Surrogate-model predictions (not first-principles results):

Task: estimate the ML-DFT-r2SCAN result for Zr5Pd4Sn (P-3m1).
Answer: TD 212 K

Q: What does ML-DFT-r2SCAN give for La10Sn3Pt3 (P-62m)?
A: The TD is 173 K.

Task: estimate the ML-DFT-r2SCAN result for Zr6SnBi2 (P-62m).
Answer: TD 271 K

Task: estimate the ML-DFT-r2SCAN result for VMnPdGa (F-43m, no. 216).
Answer: TD 342 K

Task: estimate the ML-DFT-r2SCAN result for AgScTe2 (P-3m1, no. 164).
Answer: TD 208 K

Task: estimate the ML-r²SCAN+rVV10 result for NdGaSeS2 (Cmc2_1, no. 36).
Answer: TD 253 K

Q: What does ML-DFT-r2SCAN give for BaMg6Si4 (P-6m2, no. 187)?
A: The TD is 457 K.

Task: estimate the ML-r²SCAN+rVV10 result for In2Te5 (I4/m).
Answer: TD 170 K